Estimates, from a fitted model

For each compound: ML-estimated longitudinal sound speed [m/s]; ML-estimated formation enthalpy [eV/atom]; ML-estimated thermal conductivity [W/(cm K)]
tetragonal CuYTeS (#129) 4185 -1.33 0.0156
LuNi0.97Co0.03Sb 4470 -0.91 0.0384
CaEuAg2As2 3864 -0.84 0.0141
Mn3Ag3As2P 4102 -0.18 0.0121
Zr1.12Ge0.747Sb0.153Ir0.98 5034 -0.95 0.0438
Gd0.2Y0.8 3697 -0.08 0.090
ScTi2 5795 -0.07 0.152
YBiRh 3976 -0.82 0.075